Machine-learning estimates, not calculations

| compound | method | remark | work of separation [J/m²] |
|---|---|---|---|
| aluminum nitride (10-10) [P63mc] covered by LaNi2(110) [Fd-3m] | ML-r²SCAN+rVV10 | this method failed a lab check: work of separation | 2.26 |
| titanium dioxide (101) [I41/amd] covered by HoHg(110) [Pm-3m] | ML-r²SCAN+rVV10 | this method failed a lab check: work of separation | 2.28 |
| TbHg(110) [Pm-3m] covered by tungsten diboride (10-12) [P63/mmc] | ML-r²SCAN+rVV10 | - | 2.85 |
| strontium zinc oxide (101) [Pnma] covered by MgSe2(100) [Pa-3] | ML-r²SCAN+rVV10 | - | 0.53 |
| BaMg2P2(0001) [P-3m1] covered by hafnium(10-11) [P63/mmc] | ML-r²SCAN+rVV10 | this method failed a lab check: work of separation | 1.63 |
| dihafnium silicide (211) [I4/mcm] covered by cobalt(0001) [P63/mmc] | ML-r²SCAN+rVV10 | - | 4.17 |
| Hf5Al3N(10-11) [P63/mcm] covered by vanadium(110) [Im-3m] | ML-r²SCAN+rVV10 | - | 3.89 |
| terbium nitride (100) [Fm-3m] covered by SrCaSn(100) [Pnma] | ML-r²SCAN+rVV10 | - | 0.82 |
| tin dioxide (101) [P42/mnm] covered by barium orthoplumbate (110) [I4/mmm] | ML-r²SCAN+rVV10 | - | 1.71 |
| potassium niobate (010) [Amm2] covered by scandium trialuminide (100) [Pm-3m] | ML-r²SCAN+rVV10 | this method failed a lab check: work of separation | 1.36 |
| gold(001) on lanthanum gallate (010) (orthorhombic perovskite type) | ML-r²SCAN+rVV10 | this method failed a lab check: a work of adhesion's change between two substrates | 1.5 |
| silver(001) on yttrium fluoride (001) (β-YF3 type) | ML-r²SCAN+rVV10 | this method failed a lab check: a work of adhesion's change between two substrates | 0.55 |
| tantalum(111) [Im-3m] covered by antimony(01-15) [R-3m] | ML-r²SCAN+rVV10 | - | 3.38 |
| rhodium(111) on beryllium aluminate (101) (olivine type) | ML-r²SCAN+rVV10 | this method failed a lab check: a work of adhesion's change between two substrates | 1.44 |
| ThNi2(0001) [P6/mmm] covered by tantalum diboride (0001) [P6/mmm] | ML-r²SCAN+rVV10 | - | 5.21 |
| Al3Sc(111) on pentatungsten trisilicide (101) (W5Si3 type) | ML-r²SCAN+rVV10 | this method has passed no lab check, and failed one on pairs that react | 3.36 |
| indium antimonide (100) [F-43m] covered by zinc antimonate (100) [P42/mnm] | ML-r²SCAN+rVV10 | - | 0.8 |
| thorium dioxide (111) [Fm-3m] covered by Sm2O2Te(101) [I4/mmm] | ML-r²SCAN+rVV10 | - | 0.95 |
| iridium trifluoride (10-14) [R-3c] covered by molybdenum dioxide (100) [P42/mnm] | ML-r²SCAN+rVV10 | this method failed a lab check: work of separation | 2.08 |
| silver(001) on yttrium fluoride (111) (β-YF3 type) | ML-r²SCAN+rVV10 | this method failed a lab check: a work of adhesion's change between two substrates | 0.48 |
| molybdenum(110) on N-terminated Ti3AlN(111) (antiperovskite type) | ML-r²SCAN+rVV10 | this method has passed no lab check, and failed one on pairs that react | 4.55 |
| copper gallium sulfide (101) [I-42d] covered by CoPt(101) [P4/mmm] | ML-r²SCAN+rVV10 | this method failed a lab check: work of separation | 1.52 |
| sodium oxide (111) [Fm-3m] covered by molybdenum disilicide (001) [I4/mmm] | ML-r²SCAN+rVV10 | this method failed a lab check: work of separation | 0.72 |
| yttrium disilicide (103) [I41/amd] covered by palladium silicide (10-10) [P-62m] | ML-r²SCAN+rVV10 | - | 2.61 |
| Cmcm HfGe2(001) on P4/nmm TaMoN(001) | ML-r²SCAN+rVV10 | - | 1.58 |
| potassium hexachlorostannate (110) [Fm-3m] covered by tantalum tetratelluride (100) [P4/mcc] | ML-r²SCAN+rVV10 | this method failed a lab check: work of separation | 0.18 |
| tungsten diselenide (0001) [P63/mmc] covered by PrCd(100) [Pm-3m] | ML-r²SCAN+rVV10 | this method failed a lab check: work of separation | 1.14 |
| tin(100) [I41/amd] covered by cobalt digermanide (111) [Cmce] | ML-r²SCAN+rVV10 | - | 1.38 |
| Pd7Se2(001) [P21/c] covered by HfRu(110) [Pm-3m] | ML-r²SCAN+rVV10 | - | 3.77 |
| magnesium diboride (10-10) [P6/mmm] covered by ditungsten boride (211) [I4/mcm] | ML-r²SCAN+rVV10 | - | 5.36 |
| Fm-3m YH2(111) on Pnma BaCO3(001) | ML-r²SCAN+rVV10 | this method failed a lab check: work of separation | 0.41 |
| silicon(110) [Fd-3m] covered by chromium tetraboride (100) [Pnnm] | ML-r²SCAN+rVV10 | this method failed a lab check: work of separation | 3.67 |